Estimated by a model fitted to DFT

InP(111)A (F-43m) grown on La2O2S(0001) (P-3m1) was studied in estimated r2SCAN+rVV10, where its work of separation equals 1.1 J m-2.

Within estimated r2SCAN+rVV10, I-4 Zr3Te(100) on Fd-3m YNi2(100) is found to have a work of separation of 3 J m-2.

Within estimated r2SCAN+rVV10, Sr2NBr(10-14) (R-3m) grown on Sr2NI(10-14) (R-3m) is found to have a work of separation of 1 J m-2.

ZrSi2(010) (Cmcm) grown on ZnSnP2(100) (I-42d) was studied in estimated r2SCAN+rVV10 (remark: this method failed a lab check: work of separation), where its work of separation equals 2 J m-2.